Estimates from a network trained on simulations (not first-principles results)

[ML-hybrid DFT (HSE06)] Ca2MgAs2 in Cmc2_1, Li(Mg) (remark: further charges may be stable): transition level above valence band (0/-1) = 0.03 eV
[ML-DFT (r2SCAN)] NbRh3/O-terminated diamond (110) stack: interface energy = 0.25 J/m²
[ML-DFT (r2SCAN)] Ru3Zr on amorphous Al2O3 with 7 O/nm² between them (remark: a learned potential made the glass): unrelaxed work of separation = 2.82 J/m²
[ML-r2SCAN+rVV10] KLiPuS3 in Cmcm: formation energy = -1.72 eV per atom
[ML-r2SCAN+rVV10] monolayer PtTe2 on TiSe2: unrelaxed work of separation = 0.30 J/m²
[ML-DFT (r2SCAN)] Ca4SiS2 in Cmmm: predicted band gap = 0.00 eV
[ML-r2SCAN+rVV10] Cs2TiCl4F2 in C2/m: hole mass = 2.35 m_e
[ML-r2SCAN+U] Cu2FeAlO5 in Pna21 (remark: without LO-TO splitting): highest zone-center phonon = 762 cm⁻¹
[ML-r2SCAN+U] Y3Fe2Sb3O14 in R-3m: electron effective mass = 0.41 electron masses
[ML-DFT (r2SCAN)] MgB4S7(010) slab in Pmn2_1: ionization energy = 5.88 eV
[ML-DFT (r2SCAN)] Y3HfH8(0001) slab in R-3m: surface energy = 0.91 J/m²
[ML-r2SCAN+rVV10] Sc (0001) in contact with AlN (10−10) (remark: this method failed a lab check): work of separation = 2.82 J/m²